This document contains no calculations or measurements, only machine-learned estimates of what each named method would give. Some random noise has been added.

Property: interstitial binding energy (relative to the existing neutral cluster and a distant neutral interstitial, positive if bound); system: the complex formed when interstitial Ru joins a vacancy whose nearest neighbours include three S in diamond-cubic germanium (No. 227); ML-predicted hybrid DFT (HSE06) value: about 2.2 eV.
The table lists the ML-predicted hybrid DFT (HSE06) total binding energy for the Te3SiV cluster in diamond-cubic Ge (remark: all defects neutral) as 7.1 eV.
Modelling the Ti_Ge–Mo_i pair in Ge with ML-predicted hybrid DFT (HSE06), one finds that the pairing energy for neutral defects (isolated defects minus complex) is 1.9 eV.
The ML-predicted hybrid DFT (HSE06) data give the total binding energy (energy released on assembling the neutral cluster from isolated neutral defects) for a monovacancy with one Ge and three N substituted in its first shell in diamond cubic Si (Fd-3m) as about 7.8 eV.
The ML-predicted hybrid DFT (HSE06) prediction for the pairing energy for neutral pair from neutral constituents (energy cost of separating the pair) of Ti on a lattice site paired with an interstitial Mo atom in diamond-cubic germanium (Fd-3m, No. 227) is 1.53 eV.
Note that the ML-predicted hybrid DFT (HSE06) binding energy E_b (isolated defects minus complex) for neutral pair from neutral constituents for C on Si's site next to W on Si's site in zinc-blende SiGe (F-43m, an ordered alloy) is about 0.50 eV.
For a single C interstitial added to the vacancy-dopant cluster Bi3V in diamond cubic Si, the ML-predicted hybrid DFT (HSE06) attachment energy (one extra neutral interstitial joining a neutral cluster, positive if bound) is about 1.3 eV.
Checked the ML-predicted hybrid DFT (HSE06) E_bind (positive = bound) for neutral defects for a zinc–copper defect pair (ZnGe–CuGe) in zinc blende Si0.5Ge0.5 (F-43m, #216, alloy with ordered site occupancy) and got 0.7 eV.
Within the ML-predicted hybrid DFT (HSE06) approximation, the attachment energy (one extra neutral interstitial joining a neutral cluster, positive if bound) for Li at an interstitial site added to a cluster of two N substituted next to a vacancy in Si-I takes the value 1.69 eV.
Property: total association energy (energy released when the vacancy and all dopants come together, all species neutral); system: a single C2V defect in silicon-I; ML-predicted hybrid DFT (HSE06) value: 1.1 eV.
Within the ML-predicted hybrid DFT (HSE06) approximation, the sequential binding energy (energy with which the preformed neutral cluster holds one further neutral interstitial) for an interstitial Cu atom held at the SiV cluster in Ge takes the value 3.33 eV.
The ML-predicted hybrid DFT (HSE06) prediction for the Eb for neutral pair from neutral constituents (> 0 is attractive) of the Cd_Si-Co_Si complex in Si is about 0.4 eV.
The ML-predicted hybrid DFT (HSE06) value of the binding energy (positive if they attract) (between neutral defects) for Ru on Si's site next to Y on Si's site in diamond cubic Si (Fd-3m) is about 1.7 eV.
Here the interstitial trapping energy for the S interstitial added to a complex of one vacancy and two Sn on adjoining lattice sites in diamond-cubic germanium (remark: all defects neutral) is given by ML-predicted hybrid DFT (HSE06) as about 3.0 eV.
In this work, the cluster binding energy (isolated neutral vacancy and dopants minus the neutral cluster) for the Mg2SiV cluster in diamond-cubic Ge (Fd-3m) at the ML-predicted hybrid DFT (HSE06) level is 2.78 eV.
For reference, the ML-predicted hybrid DFT (HSE06) binding energy E$_b$ (neutral pair from neutral constituents, positive if bound) for Cl on a lattice site complexed with Ru at an interstitial site ($\mathrm{Cl_{Ge}}$–$\mathrm{Ru_{i}}$) in α-germanium is about 1.74 eV.
At the ML-predicted hybrid DFT (HSE06) level, the interstitial detachment energy (cost of moving the added interstitial far from the cluster, all species neutral) for an interstitial Cl atom bound to the In2V cluster in Si is about 3.7 eV.
For a system consisting of Ge on Si's site next to Te on Si's site in diamond cubic Si (Fd-3m), the ML-predicted hybrid DFT (HSE06) Eb for neutral pair from neutral constituents (> 0 is attractive) is 0.32 eV.
